Estimates, from a fitted model

Columns: ML-estimated bandgap [eV]; ML-estimated thermal expansion coefficient [10⁻⁶/K]
KEu₄B₃N₆: 1.4, 13.3
Ag₂WS₄ (silver tungsten sulfide): 2.1, 15.8
Hg₀.₉₅Ni₀.₀₅O: 2.1, 15.5
As₂S₂.₉₄O₀.₀₆: 2.5, 27.9
CuH₆O₇Rh₂: 2.3, 12.6
Na3PO4: 6.1, 22.1
CsInSe1.95S0.05: 2.7, 22.5
SGeO: 4.0, 8.5
Cu₂H₄CNAsS₃: 2.4, 18.6
Rb₂PdBr₅.₈₅I₀.₁₅: 1.6, 43.0
Li₀.₆Ag₀.₄F: 4.5, 29.2
Ti₀.₅Sn₀.₅Se₂: 0.45, 14.2
Ti₀.₆Sn₀.₄O₂ [No. 136]: 3.2, 6.1
Na₀.₈₅Li₀.₁₅F: 11.0, 33.6
BaCo0.02Cu1.98Si2O7: 2.7, 8.2
Li₀.₂₁Ag₀.₇₉GaSe₂: 1.9, 8.2
RbHf2AlS6: 2.6, 13.1
Li₂Rb₂Ge₄NiSe₁₁: 1.7, 18.5
Cs₃Bi₁.₇₇As₀.₂₃Br₉: 2.5, 35.8
Cd₀.₈₆Be₀.₁₄Te: 1.8, 6.4
Rb₉B₄As₇: 1.8, 29.3
ZrTi2SbF6 [P212121]: 1.7, 12.4
Cu1.592Ag0.398Zn1.03Sn0.99Se4: 1.0, 8.9
Sn₂GeS₃: 1.3, 13.8
Pb₂Cr₂Se₅: 0.46, 12.3
KAlV₀.₁Si₀.₉O₄: 4.7, 10.3
La₃WBr₀.₂Cl₂.₈O₆: 3.9, 12.7
MgLa₂Te₄: 1.4, 12.8
GaN₀.₈As₀.₂: 1.9, 4.9
ClNaO₆Sr₂: 4.5, 25.5
FeZnLiO₃ [No. 2]: 2.1, 12.3
InYHg₂Se₅: 1.5, 10.5